Estimates, from a fitted model

# ML-estimated lattice thermal conductivity [W/m·K]; ML-estimated melting point [K]
CaCd$_{5}$As$_{4}$, 1.04 1200
Ca$_{0.6}$Mn$_{3.4}$Ta$_{2}$O$_{9}$ (#165), 3.26 1800
CaPdSn, 1.92 1400
Sr$_{2}$Cd$_{12}$P$_{7}$, 1.00 1100
chalcopyrite MnSnAs$_{2}$, 3.93 920
Yb$_{0.846}$Ho$_{0.094}$Fe$_{4}$Sb$_{12.07}$, 1.16 1200
CdErMg, 3.04 1200
ErNiAs, 4.46 1800
Ag0.86InZn0.14Se2, 0.475 1100